Estimates for ideal, clean interfaces

Cmcm BaZnOS(010) on F-43m InAs(100) by ML-predicted r2SCAN+rVV10 → ideal work of separation 0.54 J/m²